Q: What does ML-HSE06 with spin–orbit coupling give for the InGaAs (In fraction 0.375)/germanium heterojunction on GaAs(001) (remark: this method failed a lab check)?
A: The VBO (In<sub>0.375</sub>Ga<sub>0.625</sub>As − Ge) is -0.4 eV.